Approximate values from a learned model for known or invented materials (not simulated directly):

triclinic MgGaAlS4 (P1)
functional: ML-r²SCAN and r²SCAN+rVV10
electronic contribution to the dielectric constant: 4.54

orthorhombic TmAu3(001) (Pmmn)
functional: ML-r²SCAN
specific surface energy: 1.04 J/m2

Fr2ZrI2Br4 (I41/amd)
functional: ML-r²SCAN+rVV10
m_e*: 2.14 mₑ

In0.4375Ga0.5625As0.3125Sb0.6875/InP0.8125Sb0.1875 heterostructure (substrate: GaSb(110))
functional: ML-HSE06 + spin-orbit coupling
remark: this method failed a lab check
band offset CBM(InP0.8125Sb0.1875) − CBM(In0.4375Ga0.5625As0.3125Sb0.6875): -0.24 eV

Al0.1875Ga0.8125As0.125Sb0.875/CdSe heterostructure (substrate: GaSb(110))
functional: ML-HSE06 + spin-orbit coupling
remark: this method failed a lab check
band offset VBM(Al0.1875Ga0.8125As0.125Sb0.875) − VBM(CdSe): 1.40 eV

tetragonal Al4Si4Ge2As2Se7 (P-42m)
functional: ML-r²SCAN+U
remark: without LO-TO splitting
highest optical phonon frequency at Γ: 479 cm⁻¹

rhombohedral PbLuGe3 (R-3)
functional: ML-r²SCAN
ΔE_f: -0.25 eV/atom

Ag62Te28Se10 glass
functional: ML-r²SCAN+rVV10
remark: a learned potential made the glass
gravimetric density: 7.87 g/cm^3

TaNbC (P-31m)
functional: ML-r²SCAN
Drude plasma frequency: 3.36 eV

stack of two CuScP2Se6 monolayers
functional: ML-r²SCAN+rVV10
remark: this method failed a lab check
reversible work of separation per unit interface area: 0.265 J/m2

orthorhombic Ti2Se3(101) (Fddd)
functional: ML-r²SCAN
workfunction: 4.60 eV

LuSi/GaN(0001)
functional: ML-r²SCAN
interfacial energy σ: 0.12 J/m2

hexagonal Y3NiAlS7 (P6_3)
functional: ML-r²SCAN
remark: without LO-TO splitting
highest optical phonon frequency at Γ: 485 cm⁻¹

RbSc3O5 (Cmcm), (010) surface, from the bulk band edges
functional: ML-HSE06
valence band maximum below the vacuum level: 4.44 eV

a-Sm0.7Ti0.3O1.65 gate dielectric on GaN
functional: ML-r²SCAN with hybrid band edges
remark: a learned potential made the glass; this method failed a lab check; 4f levels left out
band offset CBM(Sm0.7Ti0.3O1.65) − CBM(GaN): 1.38 eV

Sb(0001) on ZnF2(100) (rutile structure)
functional: ML-r²SCAN+rVV10 with HSE06 band edges
Schottky barrier Φ_n: 0.60 eV